Properties predicted by machine learning

formula, symmetry, system, method, remark, result
ScPtCr, Cmcm, -, ML-r2SCAN meta-GGA, -, shear modulus of elasticity 57 GPa
TaPd3/silicon (100), -, -, ML-r2SCAN meta-GGA, -, interfacial energy σ 0.1 J/m²
film of orthorhombic hafnium monosilicide (210) on M-LiTa3O8 (010), -, -, ML-r2SCAN+rVV10 with HSE06 band edges, this method failed a lab check, electron Schottky barrier 0.5 eV
YHoO3, Pnma, "Ho-on-Y antisite defect, under the most favorable growth conditions for the defect", ML-r2SCAN with HSE06 band edges, further charges may be stable, energy of defect formation with the Fermi level at the gap centre 0.1 eV
EuSrRh2N2, P-4m2, -, ML-HSE06 hybrid DFT, -, predicted bandgap energy 0.0 eV
iron (100) contact to 1L WSSe (Se side down), -, -, ML-r2SCAN+rVV10 with HSE06 band edges, this method failed a lab check, electron Schottky barrier 0.6 eV
TiVCoAl, F-43m, V vacancy, ML-r2SCAN with HSE06 band edges, further charges may be stable, (1+/0) charge transition level above the VBM 0.4 eV
cubic calcium sulfide (100)/orthorhombic gold(III) oxide (010) heterojunction, -, -, ML-r2SCAN+rVV10 with HSE06 band edges, -, VBO (CaS − Au2O3) 0.2 eV